Machine-learning estimates, not calculations

crystal	functional	remark	ideal work of separation [J/m^2]
cubic BaZrO₃(110)/tetragonal AgLaOS(102) stack	surrogate r²SCAN+rVV10	-	1.03
orthorhombic IrSi(011)/MgCu2-type ZrW₂(100) stack	surrogate r²SCAN+rVV10	-	4.88
monoclinic MgV₂O₆(001)/hexagonal WSe₂(0001) stack	surrogate r²SCAN+rVV10	-	0.23
B3 AlSb(111)B/trigonal MgI₂(0001) stack	surrogate r²SCAN+rVV10	-	0.22
I4/mcm Ta2Ni(110) on Pnnm RuP2(101)	surrogate r²SCAN+rVV10	this method failed a lab check: work of separation	4.62
cubic LaH₂(111)/tetragonal TlInTe₂(110) stack	surrogate r²SCAN+rVV10	this method failed a lab check: work of separation	1.55
tetragonal Ti₄O₅(100)/tetragonal Ta₄N₅(100) stack	surrogate r²SCAN+rVV10	-	4.39
R-3m YOF(0001) on C2/c Ta2O5(110)	surrogate r²SCAN+rVV10	-	0.78
trigonal ZrS₂(0001)/tetragonal Cu₂CdSiTe₄(001) stack	surrogate r²SCAN+rVV10	-	0.38
CsCl-type VTc(111)/orthorhombic Cu₃Sn(001) stack	surrogate r²SCAN+rVV10	-	3.71
3C-Ag(111)/orthorhombic PbBr₂(100) stack	surrogate r²SCAN+rVV10	this method failed a lab check: work of separation	0.35
body-centered cubic Ra(100)/face-centered cubic Rh(110) stack	surrogate r²SCAN+rVV10	-	2.53
rhombohedral NaBiO₃(0001)/cubic SrTiO₃(100) stack	surrogate r²SCAN+rVV10	-	0.88
Immm V3B4(001) on Pm-3m NdZn(110)	surrogate r²SCAN+rVV10	-	3.32
cubic NiAl(110)/tetragonal SnO₂(100) stack	surrogate r²SCAN+rVV10	this method failed a lab check: work of separation	2.26
rhombohedral NaHoS₂(101̄1)/tetragonal Bi₂O₂Te(112) stack	surrogate r²SCAN+rVV10	-	0.6
film of TiN(001) on AlF₃(101̄0) (rhombohedral trifluoride structure)	surrogate r²SCAN+rVV10	this method failed a lab check: a work of adhesion's change between two substrates	0.45
cubic TaN(100)/trigonal BaMg₂P₂(0001) stack	surrogate r²SCAN+rVV10	this method failed a lab check: work of separation	1.17
Im-3m Nb(110) on C2/c Cu6Sn5(001)	surrogate r²SCAN+rVV10	-	3.04
P-6m2 TaN(10-11) on I4/mcm Fe2B(101)	surrogate r²SCAN+rVV10	-	4.09
trigonal Ag₂F(011̄1)/hexagonal MoSe₂(0001) stack	surrogate r²SCAN+rVV10	this method failed a lab check: work of separation	0.72
face-centered cubic Pt(110)/cubic Laves phase MgCu₂(110) stack	surrogate r²SCAN+rVV10	-	4.65
I-42d CdSnAs2(101) on P42/mnm TiO2(110)	surrogate r²SCAN+rVV10	-	0.39
tetragonal MoO₂(101)/tetragonal MnAl(001) stack	surrogate r²SCAN+rVV10	-	2.88
cubic SrPd₂(111)/hexagonal Cd(0001) stack	surrogate r²SCAN+rVV10	-	1.74
cubic RuAl(100)/cubic ScB₁₂(100) stack	surrogate r²SCAN+rVV10	-	5.82
orthorhombic La₂TiO₅(100)/cubic CdTe(110) stack	surrogate r²SCAN+rVV10	-	0.61
TiAl(101) on W-ended W2B(001) (CuAl2 structure)	surrogate r²SCAN+rVV10	this method has passed no lab check, and failed one on pairs that react	5.01
cubic LaRu₂(100)/orthorhombic perovskite YScO₃(100) stack	surrogate r²SCAN+rVV10	this method failed a lab check: work of separation	1.71
Mg(0001) on SrMoO4(001) (scheelite structure)	surrogate r²SCAN+rVV10	this method failed a lab check: a work of adhesion's change between two substrates	0.54
hexagonal PtSn(101̄1)/hexagonal TaS₂(0001) stack	surrogate r²SCAN+rVV10	-	1.32
hexagonal Mg(0001)/cubic Si(110) stack	surrogate r²SCAN+rVV10	this method failed a lab check: work of separation	1.94